Properties predicted by machine learning for real and hypothetical materials.

We ran ML-r2SCAN on Au4CuLi6O10 in P1 and found that its shear modulus G is 31.5 GPa.